Estimated by a model fitted to DFT

Compound; Theory; Remark; Result
TlAgTe(100)/PrOI(001); estimated r2SCAN+rVV10; -; work per unit area to separate the interface into two free surfaces 0.21 J m⁻²
Ga(010)/Al-ended LiAlO₂(101) (γ-LiAlO2 structure) stack; estimated r2SCAN+rVV10; this method failed a lab check: a work of adhesion's change between two substrates; reversible work per unit area to separate the interface into two free surfaces 1.15 J m⁻²
TiSi(110)/La₂SiO₅(101̄); estimated r2SCAN+rVV10; this method failed a lab check: work of separation; work per unit area to separate the interface into two free surfaces 1.26 J m⁻²
Pd₂Si(0001)/Nb₂₁S₈(100); estimated r2SCAN+rVV10; -; work per unit area to separate the interface into two free surfaces 2.93 J m⁻²
Hf(0001) on HfSi2(101) (C49 structure); estimated r2SCAN+rVV10; this method has passed no lab check, and failed one on pairs that react; reversible work per unit area to separate the interface into two free surfaces 3.84 J m⁻²
VTc(110)/tetragonal PbTiO₃(100); estimated r2SCAN+rVV10; this method failed a lab check: work of separation; work per unit area to separate the interface into two free surfaces 2.37 J m⁻²
AgMg(110)/PtCoO₂(112̄0) (delafossite structure) stack; estimated r2SCAN+rVV10; this method has passed no lab check, and failed one on pairs that react; reversible work per unit area to separate the interface into two free surfaces 2.67 J m⁻²
TbHg(111)/ZrSi₂(001); estimated r2SCAN+rVV10; -; work per unit area to separate the interface into two free surfaces 2.44 J m⁻²